Crystal	Symmetry	Method	Mean sound velocity v<sub>m</sub> [km/s]
triclinic C<sub>14</sub>H<sub>9</sub>Cu<sub>2</sub>N<sub>5</sub>Al<sub>2</sub>	P-1, no. 2	ML-r2SCAN+rVV10	2.46
hexagonal Ca<sub>2</sub>Ir	P6<sub>3</sub>/mmc, no. 194	ML-r2SCAN	2.05